Surrogate-model predictions

When substitutional Be on the Hf site and a single In atom replacing Hf on neighbouring sites in monoclinic HfO2 is calculated with ML-estimated HSE06, the binding energy at E_F = mid-gap is -0.15 eV.

When C substituting for O immediately neighbouring a single C atom replacing O in argutite (GeO2) is calculated with ML-predicted HSE06, the binding energy of the neutral pair is 3.29 eV.

When a chlorine interstitial beside an indium vacancy in zinc-blende InP is calculated with ML-predicted HSE06, the pair binding energy (v_In(-2) + Cl_i(+1) → v_In–Cl_i(-1)) is 2.08 eV.

When a nearest-neighbor pair of tellurium at an antimony site and substitutional manganese on the gallium sublattice in zinc-blende GaSb (F-43m) is calculated with ML-predicted HSE06, the association energy for Mn_Ga(-1) + Te_Sb(+1) → Mn_Ga–Te_Sb(0) is 0.53 eV.

When a hydrogen atom at an interstitial site beside substitutional sulfur on the oxygen sublattice in cuprite Cu2O is calculated with ML-predicted HSE06, the energy gain upon S_O(0) + H_i(+1) → S_O–H_i(+1) is 0.16 eV.

When Li at an interstitial site immediately neighbouring the Cu interstitial in germanium is calculated with surrogate HSE06, the pair binding energy for a Fermi level at the valence band's top is -0.13 eV.

We ran surrogate HSE06 on the V_Al defect next to the K_Al substitutional defect in corundum (Al2O3) and found that its binding energy for K_Al(0) + v_Al(-1) → K_Al–v_Al(-1) is 3.16 eV.

We ran estimated HSE06 on Be substituting for Y adjacent to the In-on-Y substitution in cubic Y2O3 and found that its binding energy (Fermi level at the conduction band's bottom) is -0.07 eV.